{"compound": "Au3InSb (gold indium antimonide)", "space_group": "Cmcm", "method": "ML-r2SCAN meta-GGA", "intraband plasma frequency [eV]": 5.40}